# Output of a DFT surrogate for real and hypothetical materials (not calculations)

With ML-r²SCAN+rVV10, we obtain for tetragonal MoSi2 (101)/tetragonal BaTiO3 (110) an interface dipole Δ of 1.57 eV.
With ML-r²SCAN+rVV10, we obtain for F-43m SiC(110) on Pa-3 RuS2(100) an interface dipole Δ of 0.66 eV.
With ML-r²SCAN+rVV10, we obtain for cubic RuAl (111)/trigonal BaMg2As2 (0001) an interface dipole Δ of 1.46 eV.
Calculations on tetragonal BaAl2Te4 (100)/trigonal Pd3P2S8 (0001) with ML-r²SCAN+rVV10 yield an interface dipole Δ of 0.05 eV.
With ML-r²SCAN+rVV10, we obtain for cubic BP (110)/SnSe (010) (Cmcm), fit 2 an interface dipole Δ of 1.01 eV.
With ML-r²SCAN+rVV10, we obtain for CaF2-type NiSi2 (111)/orthorhombic AgCu2PS4 (010) an interface dipole Δ of -0.18 eV.
With ML-r²SCAN+rVV10, we obtain for tetragonal SrO2 (001)/tetragonal InGaP2 (112) [zincblende (110)] an interface dipole Δ of -0.87 eV.
With ML-r²SCAN+rVV10, we obtain for orthorhombic SrSi6N8 (010)/cubic CeO2 (111) an interface dipole Δ of 1.28 eV.